Surrogate-model predictions

According to surrogate HSE06, Ca substituting for Si directly beside Ti on the Si sublattice in beta-Si3N4 in P63/m has an energy released by the reaction Ca_Si(+1) + Ti_Si(0) → Ca_Si–Ti_Si(+1) of 0.48 eV. At the estimated HSE06 level, a complex of C in place of one O atom and a Fe_Zr substitution in baddeleyite (ZrO2) shows a pair binding energy at total charge +5 of 1.95 eV. At the ML-HSE06 level, the nearest-neighbour pair of a single N vacancy and the Cl-on-N substitution in wurtzite GaN in P63mc shows a binding energy associated with Cl_N(+2) + v_N(0) → Cl_N–v_N(+2) of 0.54 eV. At the estimated HSE06 level, a single W atom replacing Ga next to substitutional P on the O site in β-Ga2O3 in C2/m shows a neutral-state association energy of 1.82 eV. At the estimated r2SCAN level, interstitial Si atoms in the +2 charge state in SnO (tetragonal) shows a diffusion barrier of 1.04 eV. According to estimated HSE06, Te in place of one O atom paired with a Cu atom at an interstitial site in low quartz (SiO2) (remark: shallow levels aren't counted) has a transition level for +1/-1 relative to the VBM of 5.63 eV. At the surrogate HSE06 level, substitutional P on the Si sublattice next to Y replacing a C atom in 4H-SiC (remark: shallow levels aren't counted) shows a transition level above valence band (+1/0) of 1.44 eV. According to ML-predicted HSE06, Sc replacing a Si atom next to substitutional Zn on the Si sublattice in silicon (remark: shallow levels aren't counted) has a +1/0 thermodynamic level below the CBM of 1.02 eV.